compound, functional, interfacial energy γ [J/m2]
YAu/Ge (110), ML-r²SCAN, -0.16
Y3Au2/H-terminated diamond (100), ML-r²SCAN, 1.12
PtTe2/Cd2SeTe (001), ML-r²SCAN, 0.61
RhO2/Ga2AsSb (110), ML-r²SCAN, -3.09
PdPb2 on SiGe(110), ML-r²SCAN, 0.60
Zr2Ni/SiGe (100), ML-r²SCAN, -0.74
TiC/CdTe (110), ML-r²SCAN, 0.90
ScNi2 on GaAs(001), ML-r²SCAN, 0.14
Hf5Si3 on ZnO(000-1), ML-r²SCAN, -3.08
Rh2Ge/CdS (0001), ML-r²SCAN, 0.98
NbPt2/diamond (111), ML-r²SCAN, 3.85
ScCu2Ga on AlN(0001), ML-r²SCAN, 1.29
Mg2La/F-terminated diamond (110), ML-r²SCAN, -4.92
Nb3Sb/AlGaSb2 (110), ML-r²SCAN, 0.98
IrSi on BAs(001), ML-r²SCAN, 1.25
NiAs/SiGe (110), ML-r²SCAN, 0.73
ScGa2/GaSb (100), ML-r²SCAN, 0.59
"La2Ni3/Si (111), with Ge segregation", ML-r²SCAN, -1.38
Zr3Ir/Ga2AsP (110), ML-r²SCAN, -0.42
"NbAu2/Si (100), with H segregation", ML-r²SCAN, 0.96
CrSi/InGaP2 (110), ML-r²SCAN, 1.63
TaB2/Si (100), ML-r²SCAN, 1.42
WIr3/Ge (111), ML-r²SCAN, 1.09
RuB2/AlAs (110), ML-r²SCAN, 1.48